NbNiPd (space group Cmcm) | ML-r2SCAN | estimated band gap: 0.00 eV
rhombohedral Ca2PI(0001) covered by cubic LiCl(100) | ML-r²SCAN+rVV10 with HSE06 band edges | valence offset (film less substrate): -2.27 eV
KLiMgTe2 (space group P2/m) | ML-HSEsol | static dielectric constant: 8.3
RuB2 on α-Ga2O3(11-20) | ML-r2SCAN | interface energy: 0.06 J/m²
strontium lanthanum oxide SrLa2O4 (space group Fd-3m), substitutional F on the O site (FO), under the most favorable growth conditions for the defect | ML-r²SCAN with HSE06 band edges (remark: further charges may be stable) | formation energy with Fermi level in mid gap: -1.18 eV
melt-quenched amorphous Si0.98Ca0.02O1.39N0.39 | ML-r²SCAN+rVV10 (remark: a learned potential made the glass) | Young's modulus: 101 GPa
K(110) bonded to NiGe(011) | ML-r²SCAN+rVV10 (remark: this method failed a lab check) | work of separation: 1.24 J/m²
Lu5NbN6 (space group C2/m), Lu and Nb on each other's sites, charge: 0 | ML-r2SCAN | energy to exchange two nearby atoms: -0.12 eV
BaTiN2(10-14) (R-3m) covered by fcc Ni(111) | ML-r²SCAN+rVV10 with HSE06 band edges (remark: this method failed a lab check) | electron barrier: 0.07 eV
Ir (space group Fm-3m), dilute Ge impurity | ML-r2SCAN | heat of solution from its element: 0.46 eV
gallium hafnium bromide Ga3HfBr7 (space group Cm), neutral Ga monovacancy (VGa), Ga-rich limit | ML-r²SCAN+rVV10 | formation energy: 0.63 eV
LiFe(HAsO3)2 (space group I-42d) | ML-HSE06 | estimated band gap: 3.93 eV